Machine-learning estimates, not calculations

Formula	Symmetry	Case	Theory	Remark	Result
alpha-quartz SiO2	P3221	Li on Si's site next to interstitial K	ML-HSE	-	E_bind for (Li_Si–K_i)^2- from Li_Si^3- + K_i^+ (> 0 is attractive) 3.51 eV
InGaAs2	P-4m2	Cr migration by the interstitial mechanism, ordered zinc-blende, charge +2	surrogate HSE	-	migration barrier 0.65 eV
InGaZnO4 (indium gallium zinc oxide)	P2/m	defect pair of Ga-site Ge and O-site Si (GeGa–SiO), ordered alloy phase	ML-predicted HSE	shallow levels aren't counted	trap level E_t − E_v (+/0) 2.03 eV
HfZrO4 (hafnium zirconate)	Pc	defect pair of O-site As and Zr-site La (AsO–LaZr), ordered alloy phase	ML-HSE	-	E_bind for (As_O–La_Zr)^0 from As_O^+ + La_Zr^- (> 0 is attractive) 0.6 eV
cubic zinc(II) sulfide	-	defect pair of Zn-site Ge and a Zn monovacancy (GeZn–VZn)	ML-estimated HSE	shallow levels aren't counted	trap level E_t − E_v (0/2-) 2.59 eV
GaAs	-	Br on the As site complexed with Li at an interstitial site	ML-estimated HSE	-	E_bind for (Br_As–Li_i)^- from Br_As^0 + Li_i^+ + 2 e⁻ (> 0 is attractive) 0.2 eV
monoclinic hafnium dioxide	-	defect pair of Hf-site Cu and Hf-site Sn (CuHf–SnHf)	ML-estimated HSE	-	E_bind for neutral defects (> 0 is attractive) 0.22 eV
garnet Y3Al5O12	-	interstitial Nb diffusion, triply positive	ML-estimated r²SCAN	-	migration barrier 1.44 eV
AlN (aluminium nitride)	-	defect pair of Al-site Hf and Al-site Lu (HfAl–LuAl)	surrogate HSE	-	E_bind for neutral defects (> 0 is attractive) 0.43 eV
Si2N2O (disilicon dinitride oxide)	Cmc21	defect pair of Si-site Mg and an O-on-N antisite (MgSi–ON)	ML-HSE	-	E_bind for E_F at the VBM (> 0 is attractive) 1 eV
tungstenite (tungsten(IV) sulfide)	P63/mmc	defect pair of S-site Cl and W-site Ti (ClS–TiW)	ML-estimated HSE	shallow levels aren't counted	trap level E_t − E_v (0/-) 0.16 eV
GaSb (gallium(III) antimonide)	-	interstitial Pt diffusion, net charge 0	ML-predicted r²SCAN	-	migration barrier 0.51 eV